## Nb2Pd3Ru in P6_3/mmc
ML-r2SCAN results
modulus of rigidity: 79 GPa